Predictions of a model fitted to DFT for materials that may not exist (not calculations)

[ML-HSE06 hybrid DFT] BaIn2Co2O7 (No. 15): optical dielectric constant = 4.32
[ML-r2SCAN meta-GGA] KAc(SO4)2 (R32): optical dielectric constant = 2.51
[ML-r2SCAN meta-GGA] Rb2Ba5U2HgTe2S10 (No. 2): r2SCAN high-frequency relative permittivity = 5.44
[ML-HSE06 hybrid DFT] CoPtTeO6 (No. 102): optical dielectric constant = 5.70
[ML-r²SCAN and r²SCAN+rVV10] ScAl2FeTe2O12 (No. 12): optical dielectric constant = 4.27
[ML-r2SCAN meta-GGA] Ti3Sn3Bi2O13 (P21/c): optical dielectric constant = 6.12
[ML-HSE06 hybrid DFT] CdGe7Te8 (R3m): optical dielectric constant = 28.0
[ML-HSE06 hybrid DFT] Lu4HfTi3O14 (No. 9): optical dielectric constant = 4.59